Compound; Symmetry; Theory; Electron mass (in the ab plane) [m_e]
Ba6InCr(BO3)6; R-3; ML-r²SCAN+U; 15.3
GeF3; R-3; ML-DFT (r2SCAN); 1.10
BaNb2O11As2; R-3m; ML-DFT (r2SCAN); 0.57
In2AgF7; R-3m; ML-DFT (r2SCAN); 0.43
ReK3H8; I-42m; ML-DFT (r2SCAN); 1.67
HgK2GeO4; I-42m; ML-r²SCAN+rVV10; 0.42
Sr4Bi2Ti; I4mm; ML-r²SCAN+rVV10; 0.91
BaScCsBr6; P312; ML-r²SCAN+rVV10; 25.7
Al2K2P2O7; P-3m1; ML-DFT (r2SCAN); 0.81
Sn3Ni2Cr3Ba9O23; P4/mmm; ML-r²SCAN+U; 11.8
Al2SrC2; P-3m1; ML-DFT (r2SCAN); 0.279
AcPO4; I4_1/amd; ML-DFT (r2SCAN); 0.55
FeBaGe4O10; P4/ncc; ML-r²SCAN+U; 0.43
C16H24AgKN4O12; I4/m; ML-r²SCAN+rVV10; 12.5
PtCsFrF6; P312; ML-DFT (r2SCAN); 11.1
In4HgP4S; R3m; ML-r²SCAN+rVV10; 0.071